Estimated by a model fitted to DFT

## cubic scandia in Ia3̄, no. 206, nitrogen at the oxygen position neighboring sodium at the scandium position
estimated HSE06 results
remark: shallow levels aren't counted
(+4/+3) transition level above the valence band: 0.37 eV

## 4H-silicon carbide, pair made of interstitial Co and a Cl substitutional on C (Co_i–Cl_C)
surrogate HSE06 results
association energy for Cl_C^-1 + Co_i^0 -> (Cl_C–Co_i)^-1 (energy cost of separating the pair): 1.2 eV